Machine-learning estimates, not calculations

We ran ML-predicted r2SCAN+rVV10 on Fm-3m Rb2Se(110) on P63/mmc InGaO3(0001) and found that its work of separation is 0.8 J/m².
When Pm-3m TiRe(100) on Cmcm NbB(001) is calculated with ML-predicted r2SCAN+rVV10, the work of separation is 6.08 J/m².
We ran ML-predicted r2SCAN+rVV10 on rhombohedral RbErS$_{2}$ (0001) covered by orthorhombic NiGe (001) (remark: this method failed a lab check: work of separation) and found that its work of separation is 0.31 J/m².
We ran ML-predicted r2SCAN+rVV10 on monoclinic Ta$_{2}$O$_{5}$ (100) covered by tetragonal NbPd$_{3}$ (112) (remark: this method failed a lab check: work of separation) and found that its work of separation is 1.9 J/m².
We ran ML-predicted r2SCAN+rVV10 on a LiC(112)/Cs₂PtCl₆(110) stack and found that its work of separation is 0.26 J/m².
We ran ML-predicted r2SCAN+rVV10 on cubic SrHg (100) covered by orthorhombic MoP$_{2}$ (010) and found that its work of separation is 2.04 J/m².
When tetragonal LaOBr (001) covered by α-Pt$_{2}$Si (112) is calculated with ML-predicted r2SCAN+rVV10 (remark: this method failed a lab check: work of separation), the work of separation is 0.35 J/m².
When tetragonal SrS$_{2}$ (112) covered by fcc Pb (100) is calculated with ML-predicted r2SCAN+rVV10 (remark: this method failed a lab check: work of separation), the work of separation is 0.58 J/m².
We ran ML-predicted r2SCAN+rVV10 on P-3m1 MgI2(0001) on P41212 SiO2(001) and found that its work of separation is 0.29 J/m².
We ran ML-predicted r2SCAN+rVV10 on α-SrBr$_{2}$ (001) covered by antifluorite Ir$_{2}$P (110) (remark: this method failed a lab check: work of separation) and found that its work of separation is 0.69 J/m².
We ran ML-predicted r2SCAN+rVV10 on perovskite LaRhO$_{3}$ (100) covered by tetragonal CoPt (001) (remark: this method failed a lab check: work of separation) and found that its work of separation is 3.15 J/m².
We ran ML-predicted r2SCAN+rVV10 on CsCl-type LiTl (111) covered by cubic ScAl$_{3}$ (111) and found that its work of separation is 1.4 J/m².